Q: What does ML-r²SCAN+rVV10 give for a cubic Pt (111)/hexagonal Zr (0001) junction, fit 2?
A: The shortest distance across is 2.58 Å.

Q: What does ML-r²SCAN+rVV10 give for a tetragonal HfSiO4 (101)/tetragonal BaTiO3 (210) junction?
A: The shortest distance across is 1.95 Å.

Task: estimate the ML-r²SCAN+rVV10 result for a cubic C (111)/hexagonal MoTe2 (0001) junction.
Answer: shortest distance across 2.32 Å

Q: What does ML-r²SCAN+rVV10 give for P42/mnm MoO2(100) on P63/mmc InGaO3(0001), fit 2?
A: The shortest distance across is 1.78 Å.

Task: estimate the ML-r²SCAN+rVV10 result for a trigonal PtSe2 (0001)/cubic CaS (100) junction.
Answer: shortest distance across 3.28 Å

Task: estimate the ML-r²SCAN+rVV10 result for P3221 SiO2(10-10) on R-3m KDyS2(10-14).
Answer: shortest distance across 2.08 Å

Q: What does ML-r²SCAN+rVV10 give for a trigonal PtSe2 (0001)/monoclinic XeF3 (10-1) junction?
A: The shortest distance across is 2.92 Å.

Q: What does ML-r²SCAN+rVV10 give for a hexagonal Ti (0001)/tetragonal Ba2PbO4 (001) junction?
A: The shortest distance across is 1.84 Å.

Q: What does ML-r²SCAN+rVV10 give for Pnma LaYO3(001) on I-42d CuAlS2(110)?
A: The shortest distance across is 1.76 Å.

Q: What does ML-r²SCAN+rVV10 give for a cubic TiN (100)/cubic NbIr3 (100) junction?
A: The shortest distance across is 2.14 Å.

Q: What does ML-r²SCAN+rVV10 give for P63/mmc Mg(10-11) on I41/amd BaCu2O2(100)?
A: The shortest distance across is 1.96 Å.

Q: What does ML-r²SCAN+rVV10 give for a cubic ScS (100)/monoclinic LaVO4 (001) junction?
A: The shortest distance across is 2.00 Å.